Learned estimates of DFT results for known or invented materials (not first-principles results)

At the ML-HSE06 level, Al on the Hf site in monoclinic HfO2 in P21/c, No. 14 (remark: further charges may be stable) shows a (0/-1) level relative to the valence band maximum of 0.9 eV.
According to ML-r2SCAN+rVV10 with HSE06 band edges, Mg on the In site in cubic InP in F-43m, No. 216 (remark: further charges may be stable) has a (0/-1) level relative to the valence band maximum of 0.0 eV.